Surrogate-model predictions

* germanium, interstitial Cu atom next to interstitial Cr: ML-predicted HSE06 (remark: shallow levels aren't counted) transition level above valence band (+2/+1) 0.31 eV
* monoclinic HfO2, Re at a Hf site paired with interstitial C: ML-estimated HSE06 (remark: shallow levels aren't counted) ε(0/-1) referenced to the valence band edge 3.4 eV
* zircon, ZrSiO4, complex of one Al atom in place of a host Si atom and substitutional C on the Zr site at nearest-neighbour separation: estimated HSE06 (remark: shallow levels aren't counted) transition level above valence band (+2/+1) 0.49 eV
* Hf0.5Zr0.5O2 in hafnia's polar orthorhombic form, with Hf and Zr in alternate (001) planes, one Cu atom in place of a host Hf atom immediately neighbouring Sr occupying one Hf site: surrogate HSE06 (remark: shallow levels aren't counted) position of the +1/0 level above the VBM 0.57 eV
* monoclinic ZrO2, extra F atom between lattice sites and Ba at a site normally held by Zr on neighbouring sites: estimated HSE06 (remark: shallow levels aren't counted) energy of the -1/-3 transition above the valence band top 2.28 eV
* h-BN, In in place of one B atom next to S in place of one N atom: surrogate HSE06 (remark: shallow levels aren't counted) transition level above valence band (0/-1) 3.8 eV
* β-Ga2O3 (C2/m), Y on the Ga site beside C substituting for Ga: ML-predicted HSE06 (remark: shallow levels aren't counted) ε(+2/+1) referenced to the valence band edge 0.48 eV
* rhombohedral perovskite LaAlO3, C occupying one Al site with a single Mo atom replacing Al as its nearest neighbour: ML-estimated HSE06 (remark: shallow levels aren't counted) -2/-3 level, VBM-referenced 5.2 eV
* zinc-blende GaAs, Ag_Ga-Si_As complex: ML-HSE06 (remark: shallow levels aren't counted) transition level above valence band (0/-1) 0.05 eV
* diamond cubic Si (Fd-3m), Cl_Si-Zn_Si pair: surrogate HSE06 (remark: shallow levels aren't counted) transition level above valence band (+1/0) 0.92 eV
* diamond, complex of an extra Co atom between lattice sites and the B_C substitutional defect at nearest-neighbour separation: ML-HSE06 (remark: shallow levels aren't counted) thermodynamic 0/-1 level above the valence band 5.14 eV
* wurtzite GaN, Ba_Ga substitutional defect next to a single Si atom replacing Ga: estimated HSE06 (remark: shallow levels aren't counted) (+2/+1) level measured from the valence band maximum 0.18 eV
* 4H-SiC, substitutional Co on the C site immediately neighbouring an extra Mn atom between lattice sites: estimated HSE06 (remark: shallow levels aren't counted) +1/0 level relative to the VBM 1.7 eV
* alpha-quartz SiO2 (P3221), 1NN complex of substitutional Fe on the Si site with the C-on-O substitution: ML-predicted HSE06 (remark: shallow levels aren't counted) transition level for -2/-3 relative to the VBM 6.41 eV
* wurtzite AlN (P63mc), nearest-neighbor pair of Zn on the Al site and a C atom occupying a N site: ML-estimated HSE06 (remark: shallow levels aren't counted) +4/+3 charge-state transition energy above the VBM 0.85 eV
* InGaZnO4 (P2/m), substitutional Li on the Zn site directly beside Zr substituting for Ga, an ordered alloy: surrogate HSE06 (remark: shallow levels aren't counted) thermodynamic charge transition level (+1/0) from the valence band 0.22 eV
* quartz-type GeO2, carbon atom occupying a germanium site paired with a H_i interstitial: surrogate HSE06 (remark: shallow levels aren't counted) transition level for +1/-1 relative to the VBM 4.52 eV
* anatase TiO2, Sc_Ti-Cu_i pair: surrogate HSE06 (remark: shallow levels aren't counted) transition level above valence band (+3/+2) 0.51 eV
* hexagonal La2O3 (P-3m1), W in place of one La atom paired with an extra, interstitial C atom: ML-estimated HSE06 (remark: shallow levels aren't counted) 0/-1 thermodynamic level (from VBM) 3.44 eV
* beta-Si3N4 (P63/m), substitutional sodium on the silicon sublattice next to substitutional silicon on the nitrogen sublattice: ML-estimated HSE06 (remark: shallow levels aren't counted) location of ε(0/-1) above the valence band edge 3.3 eV
* α-Al2O3 (R-3c), Li substituting for Al beside a Be atom occupying an Al site: ML-estimated HSE06 (remark: shallow levels aren't counted) E(0/-1) − E_VBM 1.31 eV
* cassiterite (SnO2), As_O-Ge_Sn pair: estimated HSE06 (remark: shallow levels aren't counted) thermodynamic +3/+1 level above the valence band 1.58 eV
* wurtzite ZnO (#186), zinc-site tin adjacent to a vanadium interstitial defect: ML-predicted HSE06 hybrid DFT (remark: shallow levels aren't counted) charge-state transition level (5+/4+) referenced to the VBM 0.56 eV
* rock-salt MgO, complex of carbon replacing a magnesium atom and the magnesium vacancy: ML-HSE06 (remark: shallow levels aren't counted) -2/-3 level, VBM-referenced 6.37 eV